Surrogate-model predictions

Crystal  Space group  Case  Functional  Remark  Result
3C-SiC  -  S on C's site next to Sn on C's site  estimated HSE06  shallow levels aren't counted  +2/+1 level, VBM-referenced 2.21 eV
wurtzite AlN  -  Mg-on-Al substitution and the Cl_N substitutional defect side by side  surrogate HSE06  shallow levels aren't counted  thermodynamic charge transition level (+1/0) from the valence band 5.26 eV
rutile SnO2  P42/mnm  B_Sn-Sb_Sn pair  ML-estimated HSE06  shallow levels aren't counted  +2/+1 thermodynamic level (from VBM) 0.19 eV
diamond  -  Mo on the C site next to substitutional N on the C sublattice  estimated HSE06  shallow levels aren't counted  thermodynamic charge transition level (+3/+2) from the valence band 0.14 eV
monoclinic HfO2  P21/c  complex of a Fe_Hf substitution and Zr in place of one Hf atom  surrogate HSE06  shallow levels aren't counted  0/-1 level relative to the VBM 1.14 eV
monoclinic ZrO2  P21/c  Ba-on-Zr substitution with La on the Zr sublattice as its nearest neighbour  surrogate HSE06  shallow levels aren't counted  -1/-3 ionization level above the VBM 1.87 eV
α-quartz SiO2  -  1NN complex of Lu occupying one Si site with interstitial F  ML-HSE06  shallow levels aren't counted  ε(-1/-2) − E_V 3.5 eV
bixbyite In2O3  Ia-3  Ca on In's site next to Mo on In's site  surrogate HSE06  shallow levels aren't counted  ε(+2/+1) − E_V 2.02 eV
monoclinic Ga2O3  -  Re on Ga's site next to interstitial Ga  ML-predicted HSE06  shallow levels aren't counted  transition level above valence band (+4/+3) 1.98 eV
α-Al2O3  R-3c  extra, interstitial F atom beside B substituting for Al  ML-HSE06  shallow levels aren't counted  position of the +2/+1 level above the VBM 0.36 eV
wurtzite GaN  -  fluorine interstitial neighboring a vanadium interstitial  ML-hybrid DFT (HSE06)  shallow levels aren't counted  (1+/0) charge transition level above the VBM 2.56 eV
Si2N2O  Cmc21  complex of a missing oxygen atom and a lithium interstitial  ML-estimated HSE06  shallow levels aren't counted  ε(0/-1) above the valence band maximum 4.77 eV